Approximate values: calculated results with some random noise added.

For reference, the approximate hybrid DFT (HSE06) energy barrier for three-dimensional migration for Ti(i) diffusion in zinc blende ZnS (q=+2, unpaired electrons: 2) is about 1.4 eV.
We report the approximate hybrid DFT (HSE06) 2D migration barrier in the (0 0 1) plane for Ge(i) diffusion in bulk 2H-tungsten disulphide (q=0) (remark: r2SCAN's barrier changed by -0.12 eV from the smaller supercell to the larger, so it may not be converged in the cell's size) as about 0.69 eV.
When Co(i) diffusion in rhombohedral lithium metatantalate (q=+1, unpaired electrons: 2) is treated with approximate hybrid DFT (HSE06), the 2D migration barrier in the (0 0 1) plane is 1.3 eV.
Turning to Au(i) diffusion in rhombohedral lithium metatantalate (q=+1) (remark: The r2SCAN search in 80 sites also met a path whose top is at only about 1.3 eV), the approximate hybrid DFT (HSE06) 2D migration barrier in the (0 0 1) plane amounts to about 1.99 eV.
Note that the approximate DFT (r2SCAN) energy barrier for three-dimensional migration for N(i) diffusion in α-quartz silicon dioxide (q=-3) (remark: r2SCAN's barrier changed by +0.39 eV from the smaller supercell to the larger, so it may not be converged in the cell's size; In r2SCAN another form that isn't compact lies up to 0.2 eV below the one that the barrier counts from; The lowest form's or the saddle's largest moves, in the smaller cell and then in HSE06, add up to over 0.8 Å, so HSE06's value is less sure) is 1.98 eV.
The entry for migration of the Sn(C)–V(C) pair in diamond-cubic carbon (q=-2) (remark: r2SCAN's barrier changed by -0.90 eV from the smaller supercell to the larger, so it may not be converged in the cell's size) records the approximate DFT (r2SCAN) energy barrier for three-dimensional migration as 9.70 eV.
For migration of the Ta(Sn)–V(Sn) pair in rutile stannic oxide (q=-3), approximate hybrid DFT (HSE06) gives the Em along [0 0 1] as about 3.71 eV.
In the approximate hybrid DFT (HSE06) description of migration of the Si(Ti)–V(Ti) pair in rutile titania (q=-4), the energy barrier for three-dimensional migration is about 2.01 eV.
The energy barrier for three-dimensional migration that approximate DFT (r2SCAN) assigns to Na migration by the vacancy mechanism in CaF2 (Fm-3m, fluorite-type, on Ca's site, paired with a vacancy of Ca, charge -3) (remark: The guest and the vacancy have formal charges of one sign, so they may repel, and be kept together only by the definition) is 2.3 eV.
